crystal  symmetry  theory  remark  result
tetragonal CsCaBi (001)  P4/nmm  ML-r²SCAN  -  ionisation energy 2.37 eV
InxGa1−xAs (x = 0.9375)/In0.1875Al0.0625Ga0.75As0.125Sb0.875 heterostructure, pseudomorphic on In0.75Al0.25As(001)  -  ML-HSE06 + SOC  this method failed a lab check  band offset CBM(In0.1875Al0.0625Ga0.75As0.125Sb0.875) − CBM(In0.9375Ga0.0625As) 0.83 eV